Learned estimates of DFT results for materials that may not exist

Calculations on BiCoSe4Si in I-4 with ML-r2SCAN+rVV10 yield an isotropic average of the lattice thermal conductivity tensor at 300 K without isotopic disorder (phonon Boltzmann equation, r2SCAN meta-GGA) of 1.50 W/m·K.

With ML-r2SCAN, we obtain for BCu2GaTe4 in I-4 (temperature: 300) an isotropic average of the lattice thermal conductivity tensor at 300 K without isotopic disorder (phonon Boltzmann equation, r2SCAN meta-GGA) of 9.9 W/m·K.

With ML-r2SCAN, we obtain for MnNa4Se5Sn in Pmn21 an isotropic average of the lattice thermal conductivity tensor at 300 K without isotopic disorder (phonon Boltzmann equation, r2SCAN meta-GGA) of 0.71 W/m·K.

With ML-r2SCAN+rVV10, we obtain for AlO9V3 in C2/c (at 300 K) a κ_lat without phonon-isotope scattering of 2.18 W/m·K.

Calculations on As2Be3GeS2 in C2221 (temperature: 300) with ML-r2SCAN+rVV10 yield an isotropic average of the lattice thermal conductivity tensor at 300 K without isotopic disorder (phonon Boltzmann equation, r2SCAN meta-GGA) of 46 W/m·K.

With ML-r2SCAN, we obtain for Au3FrRb2 in P4/mmm (at 300 K) a κ_lat without phonon-isotope scattering of 0.47 W/m·K.

With ML-r2SCAN+rVV10, we obtain for Mo3Se4Te2 in Pm (temperature: 300) an isotropic average of the lattice thermal conductivity tensor at 300 K without isotopic disorder (phonon Boltzmann equation, r2SCAN meta-GGA) of 21.1 W/m·K.

With ML-r2SCAN, we obtain for Cd2IrRh3Se8 in Pnma (at 300 K) a κ_lat without phonon-isotope scattering of 6.4 W/m·K.

Calculations on CdO3Se in Pnma (at 300 K) with ML-r2SCAN yield a κ_lat without phonon-isotope scattering of 3.3 W/m·K.

With ML-r2SCAN, we obtain for CGe in R-3m (temperature: 300) an isotropic average of the lattice thermal conductivity tensor at 300 K without isotopic disorder (phonon Boltzmann equation, r2SCAN meta-GGA) of 108 W/m·K.

Calculations on orthorhombic InO3Sm with ML-r2SCAN yield an isotropic average of the lattice thermal conductivity tensor at 300 K without isotopic disorder (phonon Boltzmann equation, r2SCAN meta-GGA) of 2.99 W/m·K.

With ML-r2SCAN+rVV10, we obtain for HITeZr in R3m (at 300 K) a κ_lat without phonon-isotope scattering of 12.4 W/m·K.

With ML-r2SCAN+U, we obtain for Mg4O12PbPd2Zn2 in Fd-3m (at 300 K) a κ_lat without phonon-isotope scattering of 13.1 W/m·K.

Calculations on CsP2S2Se5Y in C2 (at 300 K) with ML-r2SCAN+rVV10 yield a κ_lat without phonon-isotope scattering of 0.53 W/m·K.

With ML-r2SCAN, we obtain for Co6Mg4O20Se3Te2 in Pnnm (at 300 K) a κ_lat without phonon-isotope scattering of 4.1 W/m·K.

With ML-r2SCAN, we obtain for LiO6Sr3Ta in R-3c (at 300 K) a κ_lat without phonon-isotope scattering of 1.82 W/m·K.

With ML-r2SCAN+rVV10, we obtain for Cu3PS4 in I-42m (at 300 K) a κ_lat without phonon-isotope scattering of 4.7 W/m·K.

With ML-r2SCAN, we obtain for Ca4O9Ta2 in P321 (temperature: 300) an isotropic average of the lattice thermal conductivity tensor at 300 K without isotopic disorder (phonon Boltzmann equation, r2SCAN meta-GGA) of 2.41 W/m·K.

Calculations on Cu2SiO3 in P-1 (at 300 K) with ML-r2SCAN yield a κ_lat without phonon-isotope scattering of 3.4 W/m·K.

Calculations on CoLa5O18Te3 in Cmm2 (temperature: 300) with ML-r2SCAN yield an isotropic average of the lattice thermal conductivity tensor at 300 K without isotopic disorder (phonon Boltzmann equation, r2SCAN meta-GGA) of 2.81 W/m·K.

With ML-r2SCAN+rVV10, we obtain for SrCu3PdPt3Cl24 in P-1 (at 300 K) a κ_lat without phonon-isotope scattering of 0.84 W/m·K.

Calculations on ZrP2Se6 in R3 with ML-r2SCAN+rVV10 yield an isotropic average of the lattice thermal conductivity tensor at 300 K without isotopic disorder (phonon Boltzmann equation, r2SCAN meta-GGA) of 2.37 W/m·K.

With ML-r2SCAN, we obtain for Cs2Na4Pd3C6 in C2/m an isotropic average of the lattice thermal conductivity tensor at 300 K without isotopic disorder (phonon Boltzmann equation, r2SCAN meta-GGA) of 3.7 W/m·K.

With ML-r2SCAN+rVV10, we obtain for Cs4H2S in I-42d (at 300 K) a κ_lat without phonon-isotope scattering of 0.66 W/m·K.